Rough figures, taken from calculations and perturbed at random.

The approximate r²SCAN data give the highest transition-state energy among solute hops for vacancy-assisted diffusion of substitutional Se on As sites in AlAs (2+ charge state) (remark: The guest and the vacancy have formal charges of one sign, so they may repel, and be kept together only by the definition) as about 2.0 eV.
Approximate r²SCAN predicts the highest transition-state energy among solute hops for vacancy-assisted diffusion of substitutional Si on Cd sites in CdTe (neutral charge state) to be about 1.5 eV.
For vacancy-assisted diffusion of substitutional Ag on Ti sites in TiSi2 (Fddd, no. 70, C54), we find the approximate r²SCAN highest transition-state energy among solute hops to be about 1.67 eV.
In this work, the highest transition-state energy among solute hops for vacancy-assisted diffusion of substitutional Se on P sites in InP (2+ charge state) (remark: The guest and the vacancy have formal charges of one sign, so they may repel, and be kept together only by the definition) at the approximate r²SCAN level is about 2.34 eV.
The approximate r²SCAN functional places the highest transition-state energy among solute hops for vacancy-assisted diffusion of substitutional Sn on Si sites in SiC (P63mc, no. 186, 4H, neutral charge state, unpaired electrons: 2) at about 5.10 eV.
The highest transition-state energy among solute hops that approximate r²SCAN assigns to vacancy-assisted diffusion of substitutional S on N sites in Si3N4 (P63/m, no. 176, β-phase, 2+ charge state) is about 5.71 eV.
Density functional theory with approximate r²SCAN puts the highest transition-state energy among solute hops for vacancy-assisted diffusion of substitutional N on Si sites in Si (neutral charge state, unpaired electrons: 1) (remark: The program warned of excitonic_instability at the lowest form or on the highest hop, so an electronic state may not be the lowest) at about 2.98 eV.
We report the approximate r²SCAN highest transition-state energy among solute hops for vacancy-assisted diffusion of substitutional Si on Zr sites in ZrN (Fm-3m, no. 225, rock-salt) (remark: The lowest form has the vacancy as far from the guest as the definition allows, so they may repel, and be kept together only by the definition) as 0.7 eV.
The approximate HSE functional places the highest transition-state energy among solute hops for vacancy-assisted diffusion of substitutional Sn on Ga sites in Ga2O3 (C2/m, no. 12, β-phase, 2- charge state) (remark: r2SCAN's barrier changed by -0.33 eV from the smaller supercell to the larger, so it may not be converged in the cell's size) at about 2.37 eV.
The approximate r²SCAN value of the highest transition-state energy among solute hops for vacancy-assisted diffusion of substitutional F on O sites in LiTaO3 (R3c, no. 161, rhombohedral, 3+ charge state) (remark: The guest and the vacancy have formal charges of one sign, so they may repel, and be kept together only by the definition) is about 1.33 eV.
For vacancy-assisted diffusion of substitutional P on Te sites in CdTe (1+ charge state), the highest transition-state energy among solute hops expected from approximate r²SCAN is about 2.39 eV.
The approximate HSE prediction for the highest transition-state energy among solute hops of vacancy-assisted diffusion of substitutional Zn on Mg sites in MgO (2- charge state) (remark: 1 of the search's elastic bands or relaxations gave no result, which could hide a lower path) is 1.01 eV.
Entry for Cl migration by the vacancy mechanism in SrTiO3 (I4/mcm, tetragonal, on O's site, paired with a vacancy of O, charge +3) (remark: The guest and the vacancy have formal charges of one sign, so they may repel, and be kept together only by the definition): approximate r²SCAN highest transition-state energy among solute hops = 0.4 eV.
At the approximate r²SCAN level, the highest transition-state energy among solute hops for vacancy-assisted diffusion of substitutional vanadium on Nb sites in Nb is 0.70 eV.
